Machine-learning estimates, not calculations

| Crystal | Symmetry | System | Theory | Remark | Result |
|---|---|---|---|---|---|
| HfO2 | Pca21 | As migration by the vacancy mechanism, polar orthorhombic, on O's site, paired with a vacancy of O, charge +3 | surrogate r2SCAN | - | migration barrier 1.93 eV |
| 4H-SiC | P63mc | P on Si's site next to Zn on C's site | surrogate HSE06 | shallow levels aren't counted | charge-state transition level (+2/+1) referenced to the VBM 0.1 eV |